Estimated by a model fitted to DFT

At the surrogate r2SCAN level, In-site K with an adjacent In vacancy in charge state -5 in In2O3 (bixbyite) shows a migration enthalpy of 2.33 eV.

According to surrogate HSE06, substitutional oxygen on the nitrogen sublattice next to tantalum at an aluminum site in wurtzite AlN has a complex binding energy, O_N(+1) + Ta_Al(+2) → O_N–Ta_Al(+3) of -1.51 eV.

According to estimated HSE06, the O_C-S_Si complex in 4H-SiC (remark: shallow levels aren't counted) has a transition level above valence band (+2/+1) of 2.06 eV.

At the estimated HSE06 level, a Li_i interstitial beside Te in place of one C atom in cubic diamond (C) shows an association energy for Te_C(0) + Li_i(-1) → Te_C–Li_i(-1) of 2.89 eV.